Rough figures, taken from calculations and perturbed at random.

In approximate r²SCAN, the E_form(vacancy) associated with diffusion of Nb-site Ru via Nb vacancies in Nb is about 2.84 eV.
System: In for Si in plane 3 (site 2, with 4 Si as neighbours) at a contact of amorphous Ti0.50Si0.50 on Si, sample 17; functional: approximate r2SCAN (VASP, relaxed, spin orbit: False); n-SBH change: 0.15 eV.
As for a SnSe2/Bi2Te3 heterobilayer (remark: this method failed a lab check: barrier for holes), the hole barrier from Bi2Te3 into SnSe2 with approximate r2SCAN+rVV10 with HSE06 band edges comes out at about 1.00 eV.
Here the electron barrier from Si0.375Ge0.625 into Si for the Si0.375Ge0.625/Si interface, strained to Si (001) is given by approximate HSE06 + SOC as -0.14 eV.
Here the ΔE_m for 3D migration for migration of the Br interstitial in rhombohedral LiTaO3 (q=-1) (remark: In r2SCAN another form that isn't compact lies up to 0.5 eV below the one that the barrier counts from; The lowest form's or the saddle's largest moves, in the smaller cell and then in HSE06, add up to over 0.8 Å, so HSE06's value is less sure) is given by approximate HSE06 as 0.77 eV.
